# Output of a DFT surrogate for known or invented materials (not calculations)

When C12H10I2N6S2Zn [C2/c] is calculated with ML-r²SCAN+SOC, the r2SCAN gap with SOC is 1.9 eV.
We ran ML-hybrid DFT (HSE06) on Ag2HfCl6 [Fm-3m] and found that its estimated electronic band gap E_g with SOC included is 4.3 eV.
We ran ML-r²SCAN+rVV10 on Sr2Ho2O2Se3 [C2/m] and found that its crystal binding energy relative to isolated atoms is 5.8 eV/atom.
We ran ML-r²SCAN+SOC on CaCu7O8 [P3m1] and found that its SOC-induced conduction-band spin splitting is 0 meV.
When the InxGa1−xP (x = 0.375)–AlxGa1−xP (x = 0.625) heterointerface on GaP(110) is calculated with ML-HSE06+SOC, the estimated E_g(Al0.625Ga0.375P) is 2.2 eV.
When BiSc4N3 [P6_3/mmc] is calculated with ML-DFT (r2SCAN), the L* value is 72.
When Cs2U2S5 [Cmce] is calculated with ML-r²SCAN+rVV10, the estimated smallest direct band-gap energy E_g,dir is 0.5 eV.
We ran ML-DFT (r2SCAN) on Mg4ZrPt5O16 [P1] and found that its E-modulus is 179 GPa.
When K2Pd6B3 [P-3] is calculated with ML-DFT (r2SCAN), the √⟨v_F²⟩ is 4.2 ×10⁵ m/s.
We ran ML-DFT (r2SCAN) on the Bi2Si2O7 (0 1 1) surface [P2_1/m] and found that its estimated surface gap is 3.1 eV.
When Ba2SO4 [Pnma] is calculated with ML-DFT (r2SCAN), the V/N is 17 Å³ per atom.
When SrCa9Ti8O26 [P-3m1] is calculated with ML-DFT (r2SCAN), the E-modulus is 244 GPa.